# Estimates from a network trained on simulations for real and hypothetical materials (not simulated directly)

We ran ML-r²SCAN+rVV10 with HSE06 band edges on an InGaP2(100) [zincblende (110)]/Cu3NbSe4(110) stack and found that its valence offset (film less substrate) is 0.17 eV.

When a ScNbO4(110)/CdZnTe2(112) [zincblende (110)] stack is calculated with ML-r²SCAN+rVV10 with HSE06 band edges, the valence offset (film less substrate) is -3.27 eV.

When an AgScS2(110) [I-42d]/GaP(110) stack is calculated with ML-r²SCAN+rVV10 with HSE06 band edges, the valence offset (film less substrate) is -0.87 eV.

We ran ML-r²SCAN+rVV10 with HSE06 band edges on R3m GeTe(11-20) on P-4m2 AlInP2(100) [zincblende (110)] and found that its valence offset (film less substrate) is 1.07 eV.

We ran ML-r²SCAN+rVV10 with HSE06 band edges on a Sb2Se3(100)/AlGaAs2(001) [zincblende (100)] stack and found that its valence offset (film less substrate) is -0.88 eV.

We ran ML-r²SCAN+rVV10 with HSE06 band edges on a RuSb2(101)/NaI(100) stack and found that its valence offset (film less substrate) is 2.18 eV.

We ran ML-r²SCAN+rVV10 with HSE06 band edges on a Bi2O2Se(101)/Sr2SnS4(010) stack and found that its valence offset (film less substrate) is 0.70 eV.

We ran ML-r²SCAN+rVV10 with HSE06 band edges on a LiCl(100)/monoclinic Ga2O3(100) stack and found that its valence offset (film less substrate) is 0.27 eV.

When R-3m AgInO2(01-12) on P42/mnm MnF2(100) is calculated with ML-r²SCAN+rVV10 with HSE06 band edges, the valence offset (film less substrate) is 0.45 eV.

We ran ML-r²SCAN+rVV10 with HSE06 band edges on a PbSe(110)/ZrSiO4(110) stack and found that its valence offset (film less substrate) is 4.07 eV.

When a NaBr(100)/RuSi(100) stack is calculated with ML-r²SCAN+rVV10 with HSE06 band edges, the valence offset (film less substrate) is -2.97 eV.

We ran ML-r²SCAN+rVV10 with HSE06 band edges on R-3m KLaS2(0001) on Fd-3m Al(111), fit 2 and found that its valence offset (film less substrate) is 0.70 eV.